GaHgAgSe3 [P41212, #92] / ML-r2SCAN+rVV10 / formation energy: -0.38 eV/atom
amorphous Y63Co37 alloy / ML-r2SCAN meta-GGA (remark: a learned potential made the glass) / density: 5.32 g/cm³
Ir2Os5B7 [P-6m2, #187] / ML-r2SCAN meta-GGA / shear modulus: 189 GPa
LaPb3(100) (Pm-3m)/Al2TiO5(011) (Cmcm) interface / ML-r2SCAN+rVV10 with HSE06 band edges (remark: this method failed a lab check) / electron barrier: 0.50 eV
Co2FeAl(110) (Fm-3m)/CaSnO3(001) (Pnma) interface / ML-r2SCAN+rVV10 with HSE06 band edges (remark: this method failed a lab check) / electron barrier: 0.38 eV
AlRbSe2 [I-42d, #122], Rb vacancy (V_Rb) diffusion, ion charge: 1, path: the easiest / ML-HSE06 on a learned potential's paths / migration barrier: 0.38 eV
PdPt3Te8 [C2/m], (10-1) surface / ML-r2SCAN+rVV10 / work function: 4.79 eV
BaP3 [C2/m, #12], S on the P site (SP) / ML-HSE06 hybrid DFT (remark: further charges may be stable) / transition level above valence band (0/-1): 0.93 eV
Sr2SiO4 [Pna21], N on O's site / ML-HSE06 hybrid DFT (remark: further charges may be stable) / transition level above valence band (0/-1): 2.65 eV
PbS [Fm-3m, #225], Gd on the Pb site (GdPb) / ML-HSE06 hybrid DFT (remark: further charges may be stable; 4f levels left out) / transition level above valence band (+1/0): 0.78 eV
Mn2AgAl [Fm-3m] / ML-r2SCAN meta-GGA / mean linear thermal expansion at 300 K: 16.9 ppm/K
amorphous 60.2SiO2–20.5K2O–19.3TiO2 (mol%) / ML-r2SCAN+rVV10 (remark: a learned potential made the glass) / formation energy: -2.90 eV/atom